compound & space group & functional & strongest infrared line's intensity [km/mol] \\
\hline
monoclinic AgGeO$_{6}$Se & C2/c & ML-r²SCAN and HSE06 & 1764 \\
orthorhombic lanthanum magnesium oxide La$_{2}$MgO$_{4}$ & Cmce & ML-PBEsol+U & 1252 \\
rhombohedral C$_{8}$GeSi$_{7}$ & R3m & ML-r²SCAN & 6895 \\
triclinic sodium strontium tin selenide NaSrSnSe & P1 & ML-r²SCAN & 138 \\
tetragonal cesium lithium telluride CsLiTe & P4/nmm & ML-r²SCAN+rVV10 and r²SCAN & 272 \\
rhombohedral lithium scandium indium sulfide Li$_{4}$Sc$_{3}$InS$_{8}$ & R-3m & ML-r²SCAN+rVV10 and r²SCAN & 3348 \\
monoclinic Bi$_{2}$O$_{2}$Se$_{3}$Sr$_{2}$ & C2/m & ML-r²SCAN+rVV10 and r²SCAN & 1612 \\
monoclinic S$_{5}$Sb$_{2}$ & C2/m & ML-r²SCAN+rVV10 and r²SCAN & 1190 \\
rhombohedral rubidium samarium sulfide RbSmS$_{2}$ & R-3m & ML-r²SCAN+rVV10 and r²SCAN & 1196 \\
cubic strontium zinc hydride Sr$_{2}$ZnH$_{6}$ & Fm-3m & ML-r²SCAN & 9222 \\
monoclinic S$_{2}$SiSr$_{2}$Te$_{2}$ & P2$_{1}$/m & ML-r²SCAN+rVV10 and r²SCAN & 463 \\
monoclinic FrInO$_{8}$S$_{2}$ & C2/m & ML-r²SCAN+U and HSE06 & 2543 \\
monoclinic Al$_{3}$F$_{18}$K$_{4}$Li$_{3}$Tl$_{2}$ & C2/c & ML-r²SCAN & 873 \\
tetragonal actinium nickel oxide Ac$_{2}$NiO$_{4}$ & P4$_{2}$/ncm & ML-PBEsol+U & 1278 \\
C18H10Be2CuO14 & P-1 & ML-r²SCAN+rVV10 and HSE06 & 6460 \\
trigonal FeO$_{6}$ScSe & P-31c & ML-r²SCAN+U and HSE06 & 2851 \\
triclinic F$_{7}$IrMn & P-1 & ML-r²SCAN & 733 \\
LaTb3In4Si4O20 & P-1 & ML-r²SCAN & 2754 \\
tetragonal magnesium indium selenide MgIn$_{2}$Se$_{4}$ & I-4 & ML-r²SCAN+rVV10 and r²SCAN & 417 \\
TbYO3 & Pnma & ML-r²SCAN & 787 \\
monoclinic praseodymium copper selenide PrCuSe$_{2}$ & P2$_{1}$/c & ML-r²SCAN+rVV10 and r²SCAN & 206 \\
orthorhombic PS$_{4}$V & Cmcm & ML-PBEsol+U & 665 \\
BeCdSn2P4 & I-4 & ML-r²SCAN+rVV10 and r²SCAN & 953 \\
orthorhombic OSeSrZn & Cmc2$_{1}$ & ML-r²SCAN & 411 \\